Estimates only: a machine-learned model predicted what each named method would give, and no value below is a calculation or measurement. Some random noise has been added.

The segregation energy (minimum dopant energy over interface sites minus its energy within the semiconductor) for a-La0.6Al0.4O1.5 on Ge(100) with substitutional P at the interface (remark: an idealized interface; a learned potential made the glass), according to ML-estimated r2SCAN, is -1.6 eV.
This section concerns N on the Si sublattice in the interfacial region of ScZn/Si(100) (remark: an idealized interface), whose bulk-to-interface transfer energy (dopant energy at the best interface site minus that in the semiconductor) in ML-estimated r2SCAN is -3.7 eV.
Density functional theory with ML-estimated r2SCAN puts the bulk-to-interface transfer energy (dopant energy at the best interface site minus that in the semiconductor) for the Zr/Ge(111) interface with a single N atom replacing Ge (remark: an idealized interface) at about -3.8 eV.
ML-estimated r2SCAN puts the best-site segregation energy for an interstitial Fe atom at the Fe3Si (D03)/Si(111) interface (remark: an idealized interface) at -3.3 eV.
The table lists the ML-estimated r2SCAN best-site segregation energy for C occupying one Ge site at the interface of Pd2Si (Fe2P type) on Ge(111) (remark: an idealized interface) as -0.6 eV.
The segregation energy (best interface site versus semiconductor bulk, negative values favour pile-up) obtained with ML-estimated r2SCAN for Te substituting for Si in the interfacial region of Hf2Ga3 (relaxed from COD 1522706)/Si(110) (remark: an idealized interface) is -2.8 eV.
Q: What is the ML-estimated r2SCAN interface segregation energy for Mg at a site normally held by Si at the interface that Si(110) forms with IrO2 (remark: an idealized interface)? A: about -5.97 eV.
Entry for the Hf interstitial at the junction of VN and Si(100) (remark: an idealized interface): ML-estimated r2SCAN segregation energy per atom (most stable interface position minus a position inside the semiconductor) = about -3.5 eV.
For the best-site segregation energy (interface minus semiconductor interior) of Al substituting for Si at the plane of contact between a-SnO2 and Si(100) (remark: an idealized interface; a learned potential made the glass), ML-estimated r2SCAN yields -1.4 eV.
The bulk-to-interface segregation energy for Si at a site normally held by Ge at the junction of BaSi and Ge(111) (remark: an idealized interface), according to ML-estimated r2SCAN, is 0.1 eV.
ML-estimated r2SCAN | B on a host lattice site at the buried interface of TiAl3-covered Si(111) (remark: an idealized interface) | segregation energy per dopant atom | -0.76 eV
In this work, the segregation energy (final minus initial energy as the dopant leaves the semiconductor interior for the best interface site) for the Pd interstitial at the plane of contact between ZrSi2 (C49) and SiGe(100) (remark: an idealized interface) at the ML-estimated r2SCAN level is -1.9 eV.
In the ML-estimated r2SCAN description of the B_Si substitutional defect located at the Si(100)/a-Si0.7Ge0.3O2 boundary (remark: an idealized interface; a learned potential made the glass), the interface segregation energy is -0.6 eV.
